{"formula": "SrSn₂As₂ (0001) (R3̄m) contact on NiF₂ (100) (P4₂/mnm)", "xc": "ML-r2SCAN+rVV10 with HSE06 band edges", "remark": "this method failed a lab check", "electron barrier [eV]": 1.61}
{"formula": "NbPd₃ (001) (I4/mmm) contact on AlP (110) (F4̄3m)", "xc": "ML-r2SCAN+rVV10 with HSE06 band edges", "remark": "this method failed a lab check", "electron barrier [eV]": 0.75}
{"formula": "P-6m2 WC(10-10) on P63/mmc Zr2N2S(0001)", "xc": "ML-r2SCAN+rVV10 with HSE06 band edges", "remark": "this method failed a lab check", "electron barrier [eV]": 0.12}
{"formula": "Ir₃Ge₇ (110) (Im3̄m) contact on HfO₂ (100) (Pca2₁)", "xc": "ML-r2SCAN+rVV10 with HSE06 band edges", "remark": "this method failed a lab check", "electron barrier [eV]": 1.86}
{"formula": "LaMg₂ (111) (Fd3̄m) contact on Bi₂Te₃ (0001) (R3̄m)", "xc": "ML-r2SCAN+rVV10 with HSE06 band edges", "remark": "this method failed a lab check", "electron barrier [eV]": -0.61}
{"formula": "Pnma Ir2Si(100) on P2/c NiWO4(120)", "xc": "ML-r2SCAN+rVV10 with HSE06 band edges", "remark": "this method failed a lab check", "electron barrier [eV]": 1.10}
{"formula": "CoGa₃ (001) (P4₂/mnm) contact on AgAlSe₂ (101) (I4̄2d)", "xc": "ML-r2SCAN+rVV10 with HSE06 band edges", "remark": "this method failed a lab check", "electron barrier [eV]": 0.93}
{"formula": "Hf₂Si (101) (I4/mcm) contact on BaSnF₆ (112̄0) (R3̄)", "xc": "ML-r2SCAN+rVV10 with HSE06 band edges", "remark": "this method failed a lab check", "electron barrier [eV]": 0.59}